Output of a DFT surrogate.

Calculations on TiN (001) with an AgMg (110) overlayer with ML-r2SCAN+rVV10 (remark: this method failed a lab check) yield a work of interfacial separation per unit area of 1.31 J/m^2. With ML-r²SCAN, we obtain for amorphous SiO2/HfO2 with an oxide layer of 75% Li and 25% Ag (remark: a learned potential made the glass; this method failed a lab check; the HfO2 is largely crystalline) a threshold voltage shift of -1.050 V. Calculations on amorphous Co–P–C (14 at.% Co, 20 at.% P and 66 at.% C) with ML-r²SCAN (remark: a learned potential made the glass; the modulus is about 15% above a fully relaxed glass's) yield a Young's modulus of 149 GPa. With ML-r2SCAN+rVV10, we obtain for rhombohedral Ag3H3Pd4 [R-3m] an estimated E_g of 0.00 eV. Calculations on triclinic Fe4Mn5O12 (0 1 1) [P-1] with ML-r2SCAN+U yield a γ_surf of 1.07 J/m^2. Calculations on a N vacancy defect in rhombohedral N6Sc2Sn3 [R-3c] with ML-HSE06 (remark: further charges may be stable) yield a trap level E_t − E_v (0/-1) of 2.46 eV. With ML-r2SCAN+rVV10 with HSE06 band edges, we obtain for GdScO3 (001) on top of Ge (110), coincidence cell 2 (remark: 4f levels left out) a valence-band edge of GdScO3 above that of Ge of -3.51 eV. Calculations on Mg8ZnIn2 [Immm] with ML-r2SCAN, from the Fermi surface yield an average plasma frequency ω_p of 5.62 eV.